Values estimated by a neural network (not simulated directly)

[ML-r²SCAN+U] Fe₃₂O₃₅ (P1, #1), absolute temperature 300 K: lattice thermal conductivity κL for 100 nm grains = 3.3 W/m·K
[ML-r²SCAN+rVV10] AlFeGa₂Te₄ (I-4, #82), absolute temperature 300 K: lattice thermal conductivity κL for 100 nm grains = 3.8 W/m·K
[ML-DFT (r2SCAN)] Np₃CuGeS₇ (P6₃, #173), absolute temperature 300 K: lattice thermal conductivity κL for 100 nm grains = 1.4 W/m·K
[ML-DFT (r2SCAN)] Zn₂TiSiN₄ (Pmn2₁, #31), absolute temperature 300 K: lattice thermal conductivity κL for 100 nm grains = 12 W/m·K
[ML-r²SCAN+U] K₂UBr₆ (P-62m, #189), absolute temperature 300 K: lattice thermal conductivity κL for 100 nm grains = 0.39 W/m·K
[ML-r²SCAN+U] YFeO₃ (R3c, #161), absolute temperature 300 K: lattice thermal conductivity κL for 100 nm grains = 4 W/m·K
[ML-DFT (r2SCAN)] LaYSc2O6 (Pmn21), at 300 K: lattice thermal conductivity κL for 100 nm grains = 2.4 W/m·K
[ML-DFT (r2SCAN)] Ge₇Si (P-43m, #215), absolute temperature 300 K: lattice thermal conductivity κL for 100 nm grains = 14 W/m·K
[ML-DFT (r2SCAN)] CaAs₂O₆ (P6₃/mcm, #193), absolute temperature 300 K: lattice thermal conductivity κL for 100 nm grains = 12 W/m·K
[ML-r²SCAN+U] Cu₄SiGe₃O₁₂ (P1, #1), absolute temperature 300 K: lattice thermal conductivity κL for 100 nm grains = 2.8 W/m·K
[ML-r²SCAN+U] BiMg₂GaO₆ (R3, #146), absolute temperature 300 K: lattice thermal conductivity κL for 100 nm grains = 5 W/m·K
[ML-r²SCAN+U] Mn10Ge3O16 (R-3m), at 300 K: lattice thermal conductivity κL for 100 nm grains = 3.4 W/m·K
[ML-DFT (r2SCAN)] Ba₂HoTaO₆ (P2₁/c, #14), absolute temperature 300 K: lattice thermal conductivity κL for 100 nm grains = 1.9 W/m·K
[ML-DFT (r2SCAN)] Mg₂InAsO₆ (Pma2, #28), absolute temperature 300 K: lattice thermal conductivity κL for 100 nm grains = 3.6 W/m·K
[ML-r²SCAN+rVV10] Ba2ZnAsP (P21/m), at 300 K: lattice thermal conductivity κL for 100 nm grains = 1.4 W/m·K
[ML-DFT (r2SCAN)] ZnBe3Se4 (P-43m), at 300 K: lattice thermal conductivity κL for 100 nm grains = 12 W/m·K